ML-r²SCAN predicts that hexagonal Ca2AsRhO6 [P6/mmm] has a Poisson's ratio σ of 0.31. ML-r²SCAN predicts that tetragonal Ca3Ta2In [P4/mmm] has a Poisson's ratio σ of 0.24. ML-r²SCAN gives tetragonal Fe2CoSb [P4/mmm] a Poisson's ratio σ of 0.32. ML-r2SCAN+rVV10 predicts that Y3TeAs2 [P2/m] has a Poisson's ratio σ of 0.23. ML-r2SCAN+rVV10 predicts that PaOF3 [Cmcm] has a Poisson's ratio σ of 0.31. ML-r²SCAN predicts that monoclinic Hf4Nb4Al3Pt3 [C2] has a Poisson's ratio σ of 0.30. ML-r2SCAN+rVV10 predicts that triclinic C16H15CuN4O3S [P-1] has a Poisson's ratio σ of 0.32. ML-r²SCAN gives tetragonal Y2CoAl8 [P4/mmm] a Poisson's ratio σ of 0.18. ML-r²SCAN predicts that tetragonal Lu3Al [I4/mmm] has a Poisson's ratio σ of 0.23. ML-r²SCAN predicts that Yb2Fe17N3 [R-3m] has a Poisson's ratio σ of 0.27. ML-r²SCAN predicts that Sc4BeGeN2 [P-6m2] has a Poisson's ratio σ of 0.22. ML-r²SCAN gives monoclinic Zn2SeF8 [C2/m] a Poisson's ratio σ of 0.35. ML-r²SCAN gives tetragonal Sr2InGe2 [P4/mbm] a Poisson's ratio σ of 0.22. ML-r²SCAN predicts that hexagonal Pt6Ga2P [P-62m] has a Poisson's ratio σ of 0.40. ML-r2SCAN+rVV10 predicts that monoclinic C8H8Cl2CoN2S2 [C2/c] has a Poisson's ratio σ of 0.31. ML-r2SCAN+rVV10 predicts that tetragonal Rh4H3CuCl2N2 [P4/mbm] has a Poisson's ratio σ of 0.36.